Estimates for ideal, clean interfaces

At the surrogate r2SCAN+rVV10 level, ZnAl2O4(001) covered by In(101) (remark: this method failed a lab check: a work of adhesion's change between two substrates) shows a work of separation of 0.49 J/m2.

According to surrogate r2SCAN+rVV10, an orthorhombic RuB2(100)/tetragonal SnO2(100) stack (remark: this method failed a lab check: work of separation) has a work of separation of 2.51 J/m2.

At the surrogate r2SCAN+rVV10 level, a 413 MAX phase AlTi4N3(0001)/loellingite FeAs2(001) stack (remark: this method failed a lab check: work of separation) shows a work of separation of 4.53 J/m2.

According to surrogate r2SCAN+rVV10, a hexagonal Pd2Ge(10-10)/orthorhombic GeS(100) stack (remark: this method failed a lab check: work of separation) has a work of separation of 1.12 J/m2.

At the surrogate r2SCAN+rVV10 level, a tetragonal Nb4O5(101)/TiSi2(010) (Fddd) stack shows a work of separation of 2.4 J/m2.

At the surrogate r2SCAN+rVV10 level, a hexagonal NbN(10-10)/β′-TaRu(101) stack shows a work of separation of 3.52 J/m2.

At the surrogate r2SCAN+rVV10 level, a cubic ScPt3(111)/cubic ZrRh3(110) stack shows a work of separation of 3.74 J/m2.

According to surrogate r2SCAN+rVV10, TiB(210) covered by Zr(0001) (remark: this method has passed no lab check, and failed one on pairs that react) has a work of separation of 3.82 J/m2.

According to surrogate r2SCAN+rVV10, a bcc K(100)/hexagonal Pm(0001) stack has a work of separation of 0.54 J/m2.

According to surrogate r2SCAN+rVV10, a β-W(111)/delafossite PtCoO2(0001) stack has a work of separation of 7.12 J/m2.

At the surrogate r2SCAN+rVV10 level, a η′-Cu6Sn5(100)/rhombohedral IrF3(10-14) stack (remark: this method failed a lab check: work of separation) shows a work of separation of 2.84 J/m2.

At the surrogate r2SCAN+rVV10 level, a hexagonal Mg(0001)/hexagonal Ta2AlC(0001) stack shows a work of separation of 3.55 J/m2.